Estimated by a model fitted to DFT

- cubic GaSb, gallium vacancy neighboring substitutional nitrogen on the antimony site: ML-estimated DFT-HSE06 Eb for N_Sb^{0} + V_Ga^{-} ⇌ (N_Sb-V_Ga)^{-} (isolated defects minus complex) 0.36 eV
- tetragonal GeO2, oxygen vacancy neighboring substitutional tellurium on the oxygen site: ML-predicted DFT-HSE06 Eb for Fermi energy at the conduction band edge (isolated defects minus complex) 1.13 eV
- θ-Al2O3 [C2/m], Ga on Al's site next to I on O's site: surrogate DFT-HSE06 Eb for Ga_Al^{0} + I_O^{+} ⇌ (Ga_Al-I_O)^{+} (isolated defects minus complex) 0.2 eV
- monoclinic Ga2O3, substitutional sulfur on the oxygen site neighboring substitutional molybdenum on the gallium site: surrogate DFT-HSE06 Eb for Mo_Ga^{2+} + S_O^{4+} ⇌ (Mo_Ga-S_O)^{6+} (isolated defects minus complex) -1.97 eV